# Surrogate-model predictions for possibly hypothetical materials (not calculations)

La9Mg14ZrCu7Pt6 (space group Pm, #6) was studied in ML-r2SCAN, where its incompressibility equals 63 GPa.

AuWO4 (space group P21/m) was studied in ML-r2SCAN+U, where its incompressibility equals 64 GPa.

Rh2PdPt3 (space group P4/mmm, #123) was studied in ML-r2SCAN, where its incompressibility equals 247 GPa.

Ta2BeSiTe4 (space group I-42m, #121) was studied in ML-r2SCAN+rVV10, where its incompressibility equals 62 GPa.

Ir4BeZn2Ga (space group P4/mmm) was studied in ML-r2SCAN, where its incompressibility equals 245 GPa.

Within ML-r2SCAN, Mn6Fe2Ge3Pd3 (space group P2, #3) is found to have an incompressibility of 117 GPa.

Within ML-r2SCAN, Sc4Al3As (space group Pmm2, #25) is found to have an incompressibility of 80 GPa.

ScNbSe (space group P4/nmm) was studied in ML-r2SCAN+rVV10, where its incompressibility equals 101 GPa.

Within ML-r2SCAN, C8H8O3S (space group Cm, #8) is found to have an incompressibility of 11.3 GPa.

Within ML-r2SCAN, Hf12PbGe4C6Bi (space group P3m1, #156) is found to have an incompressibility of 145 GPa.

MnIr3Al2 (space group P-3m1, #164) was studied in ML-r2SCAN, where its incompressibility equals 245 GPa.

Within ML-r2SCAN+rVV10, C5H12MgN2O9 (space group P-1) is found to have an incompressibility of 26.2 GPa.

LuAlZn10Pd4 (space group Pbam, #55) was studied in ML-r2SCAN, where its incompressibility equals 120 GPa.

Within ML-r2SCAN, CaIrO4 (space group P21) is found to have an incompressibility of 123 GPa.

Within ML-r2SCAN, Y2Ni4GaSb3 (space group Cmce, #64) is found to have an incompressibility of 115 GPa.

LaPdS2 (space group P4/nmm, #129) was studied in ML-r2SCAN+rVV10, where its incompressibility equals 93 GPa.